Estimates, from a fitted model

# ML-estimated thermal conductivity [W/(cm K)]; ML-estimated formation enthalpy [eV per atom]
Ca2CdN2 [Cmc21]: 0.0465, -0.67
Ag2SnHgS4: 0.0072, -0.30
CoCl: 0.0385, -0.71
GdCuSbO [P4/nmm, #129]: 0.092, -1.8
FeBaNi2As3O12: 0.0310, -1.8
NaEuSe2: 0.0190, -1.8
Al0.04Ga0.96P: 0.386, -0.53
GaGeS3 [R-3, #148]: 0.0258, -0.67
RbNa8In3As6: 0.0115, -0.54
AgSbSF2: 0.0052, -1.3
Sr3CaPtO6: 0.0192, -2.6
NaGdTa6Pd3Se20: 0.0154, -0.8
Sr0.26Ba0.74O: 0.0159, -2.9
Zr0.2Ti0.8CoSb: 0.136, -0.68
ZnCo2Se4: 0.0315, -0.50
Tl3Hg3Bi2Br6Cl6: 0.00249, -0.9
Cu0.4455K0.0045Ag0.5InTe2: 0.0160, -0.31
NaBiSO: 0.0120, -1.1
MnIrGe2: 0.066, -0.28
FeSiPd [F-43m, #216]: 0.104, -0.42
Zn0.7Be0.3S: 0.066, -1.1
RbLi6InO2.22Te3.78: 0.0104, -1.4
LiTm(SO4)2 [P-1, #2]: 0.0241, -2.3
Rb3Bi2I6Cl3: 0.00236, -1.1
Rb3SrRuF9: 0.0110, -3.0
K0.08Cs0.92Br: 0.0069, -2.1
SrSm2BeO5: 0.0191, -3.5
Gd1.98Ni0.02O3: 0.0450, -3.8
Cu3Sb0.9Y0.1Te4: 0.0370, -0.17
Ga0.2Mn2.8Si2Te6: 0.0152, -0.37
LiY0.83Lu0.17F4: 0.0460, -4.1
Mo4Ga19.33S1.67: 0.0201, -0.23